Estimated by a model fitted to DFT

ZnS, Sb interstitial in the +1 charge state, zinc-blende by ML-estimated r2SCAN => migration barrier 0.72 eV
Al2O3 [R-3c], mobile interstitial Sb, q = +1, corundum by estimated r2SCAN => migration barrier 2.01 eV
SnO2 [P42/mnm], Re interstitial with charge +4, rutile by ML-r2SCAN => migration barrier 1.81 eV
C [Fd-3m], Ti migration by the interstitial mechanism, diamond-cubic, charge +1 by ML-r2SCAN => migration energy 1.6 eV
InGaAs2, H interstitial carrying total charge -1, ordered zinc-blende by ML-predicted r2SCAN => migration enthalpy 0.72 eV
rhombohedral LiTaO3, mobile interstitial Zr carrying total charge +4 by ML-predicted r2SCAN => hopping barrier for long-range diffusion 3.6 eV
SiC [F-43m], F substituting C and migrating via a C vacancy in the -1 charge state, 3C by surrogate r2SCAN => migration barrier 3.83 eV
CaF2, mobile interstitial As carrying total charge -1, fluorite-type by estimated r2SCAN => diffusion barrier 0.72 eV
ZrSiO4, mobile interstitial Ni carrying total charge +3, zircon-type by ML-estimated HSE06 => hopping barrier for long-range diffusion 0.6 eV
HfO2, P(O) diffusing via V(O) in charge state -1, polar orthorhombic by ML-estimated HSE06 => long-range migration barrier 3.16 eV
MgO, Mg-site C with an adjacent Mg vacancy carrying total charge 0, rock-salt by ML-HSE06 => rate-limiting migration barrier 2.94 eV
BeO, Be-site Sc with an adjacent Be vacancy in charge state -1, wurtzite by ML-predicted r2SCAN => migration enthalpy 2.32 eV
Si2N2O, Zr interstitial carrying total charge 0, orthorhombic by surrogate HSE06 => diffusion barrier 0.98 eV
ZrO2 [P21/c], Se atom at an interstitial site, q = +2, monoclinic by ML-r2SCAN => migration energy 2.62 eV
ZnO, interstitial N atoms in the +3 charge state, wurtzite by ML-r2SCAN => rate-limiting migration barrier 1.37 eV
rhombohedral YOF, mobile interstitial Au, q = +3 by surrogate HSE06 => migration enthalpy 2.12 eV
GaSb [F-43m], -1 state of Cu_Ga–V_Ga pair, zinc-blende by ML-estimated r2SCAN => rate-limiting migration barrier 1.58 eV
zircon-type hafnium silicate, interstitial vanadium diffusion, q = +3 by ML-estimated DFT (r2SCAN) => migration barrier 0.69 eV
bulk 2H-WSe2, Si on interstitial sites [0] by estimated HSE06 => migration barrier 0.9 eV
La2O3 [P-3m1], mobile interstitial P carrying total charge +1, hexagonal by ML-estimated HSE06 => migration barrier 1.21 eV
Cu2O [Pn-3m], interstitial Fe with charge +1, cuprite by surrogate r2SCAN => energy barrier for diffusion (excluding formation) 0.45 eV
TiO2, +1 state of F_int, anatase by ML-predicted r2SCAN => migration enthalpy 1.64 eV
Ge [Fd-3m], vacancy-assisted P on Ge sites (with V_Ge), q = -2, diamond-cubic by ML-predicted HSE06 => hopping barrier for long-range diffusion 1.26 eV
CdTe [F-43m], Se migration by the vacancy mechanism, zinc-blende, on Te's site, paired with a vacancy of Te, charge +2 by ML-estimated r2SCAN => rate-limiting migration barrier 1.21 eV
TiN, Te substituting Ti and migrating via a Ti vacancy, rock-salt by ML-r2SCAN => rate-limiting migration barrier 4.02 eV
TiSi2 [Fddd], palladium migration by the vacancy mechanism, C54, on Si's site, paired with a vacancy of Si by ML-predicted r2SCAN => migration energy 1.24 eV
GeO2, P interstitial in charge state +3, α-quartz by estimated r2SCAN => migration enthalpy 1.55 eV
Pt, F interstitial, fcc by ML-estimated r2SCAN => migration energy 1 eV
GaN [P63mc], migration of interstitial Si, wurtzite, charge 0 by surrogate r2SCAN => hopping barrier for long-range diffusion 1.23 eV
In2O3 [Ia-3], As on the O site paired with a O vacancy, q = -1, bixbyite by surrogate r2SCAN => migration barrier 2.96 eV
AlAs [F-43m], migration of interstitial W, zinc-blende, charge 0 by ML-estimated r2SCAN => long-range migration barrier 1.57 eV
Sc2O3, diffusing As interstitials with charge -1, bixbyite by ML-predicted r2SCAN => hopping barrier for long-range diffusion 1.21 eV